Estimates, from a fitted model

For each compound: ML-estimated rigidity [gigapascals]; ML-estimated melting point [K]; ML-estimated Debye characteristic temperature [K]; ML-estimated highest phonon frequency [cm⁻¹]; ML-estimated average volume per atom [Å³]
Nd2SrGa2O7 80, 1900, 492, 700, 12.60
SrSm2Ga2O7 80, 1900, 496, 700, 12.46
Ti₆FeGeC₄ (P6₃/mmc) 120, 2400, 658, 650, 11.86
MnCu2O (Fm-3m) 39, 1300, 306, 350, 11.81
Ti2BS 110, 2200, 651, 620, 13.09
KN 11, 700, 258, 1400, 21.9
Al₂Ni₃Ge 62, 1500, 396, 350, 12.04
SiB₄O₈ 68, 1200, 774, 1500, 10.03
Cs₃Cd₃Bi₂I₆Cl₉ 6.8, 740, 122, 240, 36.2
CrWNi 110, 1800, 405, 340, 12.89
MgAl₃ 28, 970, 435, 300, 18.04
BaCe₂PdO₅ 55, 2200, 343, 650, 15.05
Sn₀.₉₂Hf₀.₀₈O₂ 100, 2100, 541, 790, 11.88
Sr₃ErB₃O₉ 44, 1700, 430, 1300, 12.79
Sr₃La₂I₆O₂₁ 23, 1100, 257, 770, 16.31
Sr2LiScSi2 33, 1400, 342, 360, 24.9
V₂S₅ 25, 1100, 326, 550, 18.28
Fe4O 41, 1400, 308, 490, 11.45
Sr₄Mn₆AgP₇ 39, 1600, 320, 340, 20.7
V₅CoW₅ 100, 2200, 378, 320, 14.52
Fe₀.₁₃Cr₁.₈₇O₃ (R3̄c) 110, 2200, 677, 680, 9.65
Ti₃AlC₀.₉₅B₀.₀₅N (P6₃/mmc) 130, 2400, 731, 670, 12.24
Na₂Cd₃SnAs₄ 20, 1000, 210, 210, 24.7
DyRhC₂ 80, 2000, 395, 1200, 13.05